Values estimated by a neural network for possibly hypothetical materials (not simulated directly):

We ran ML-r2SCAN+rVV10 on C14Na9Cl2NO5 (space group P-1) and found that its me* is 4.4 m_e.

We ran ML-r2SCAN+rVV10 on Li2SnCl6 (space group Cm) and found that its me* is 1.13 m_e.

We ran ML-r2SCAN meta-GGA on Ta4Rh5P5 (space group I-4) and found that its me* is 0.83 m_e.

When NaFeMoO5 (space group C2/c) is calculated with ML-r2SCAN meta-GGA, the me* is 2.38 m_e.

We ran ML-r2SCAN meta-GGA on Rb2ReO2F4 (space group Cmc2_1) and found that its me* is 16.8 m_e.

When Rb3Sc2Mn2InSe8 (space group P21/c) is calculated with ML-r2SCAN+rVV10, the me* is 1.29 m_e.

When RhOF (space group Pnma) is calculated with ML-r2SCAN meta-GGA, the me* is 1.85 m_e.

We ran ML-r2SCAN+rVV10 on AuInSe2 (space group P2_1) and found that its me* is 0.40 m_e.

When PbRhO(PO4) (space group P-1) is calculated with ML-r2SCAN meta-GGA, the me* is 1.41 m_e.

We ran ML-r2SCAN+U on Ca2Ni5O12 (space group P-1) and found that its me* is 3.5 m_e.

When Bi3Mg2Ta3O14 (space group R-3m) is calculated with ML-r2SCAN meta-GGA, the me* is 0.76 m_e.

We ran ML-r2SCAN meta-GGA on Ba5Pt8O21 (space group C2/c) and found that its me* is 5.2 m_e.

When Ta2SbO7 (space group C2/c) is calculated with ML-r2SCAN+rVV10, the me* is 1.62 m_e.

When AgLa5S8 (space group C2) is calculated with ML-r2SCAN meta-GGA, the me* is 0.92 m_e.

We ran ML-r2SCAN meta-GGA on Ba5Hf2Ag4PdS11 (space group C2/m) and found that its me* is 0.88 m_e.

We ran ML-r2SCAN meta-GGA on CeHSe (space group P6_3/mmc) and found that its me* is 0.85 m_e.

We ran ML-r2SCAN meta-GGA on Cs4La3YO8 (space group R-3m) and found that its me* is 0.58 m_e.

We ran ML-r2SCAN+rVV10 on Ge3Te2O (space group Pmmn) and found that its me* is 0.194 m_e.

We ran ML-r2SCAN+U+rVV10 on KCaCrCl6 (space group P-31c) and found that its me* is 24.3 m_e.

When YCuSe2 (space group P-42_1m) is calculated with ML-r2SCAN+rVV10, the me* is 0.43 m_e.

When YTaNb2O6 (space group Amm2) is calculated with ML-r2SCAN meta-GGA, the me* is 1.41 m_e.

When Rb4KBr5 (space group I4) is calculated with ML-r2SCAN+rVV10, the me* is 0.38 m_e.

We ran ML-r2SCAN+rVV10 on K2GeI4 (space group Cmmm) and found that its me* is 0.58 m_e.

When CuCaAuO4 (space group Imma) is calculated with ML-r2SCAN meta-GGA, the me* is 2.14 m_e.

We ran ML-r2SCAN meta-GGA on NiZn2O3 (space group Immm) and found that its me* is 0.28 m_e.

We ran ML-r2SCAN+rVV10 on Se9H13B3O (space group Cmmm) and found that its me* is 0.92 m_e.

We ran ML-HSE06 with spin-orbit coupling where it matters, over all directions on Cs2Be6O7 (space group P4_2/mnm) and found that its me* is 0.55 m_e.

We ran ML-r2SCAN+rVV10 on BiIn2Te4 (space group P4/nnc) and found that its me* is 0.44 m_e.

We ran ML-r2SCAN+U on SrLa3NiCoO8 (space group Pm) and found that its me* is 2.25 m_e.

When NaSr3OsO6 (space group R-3c) is calculated with ML-r2SCAN meta-GGA, the me* is 6.3 m_e.

We ran ML-r2SCAN+rVV10 on Ba3CaO4 (space group P4/mmm) and found that its me* is 0.58 m_e.

When KBeInI4 (space group P2_1/m) is calculated with ML-r2SCAN+rVV10, the me* is 0.81 m_e.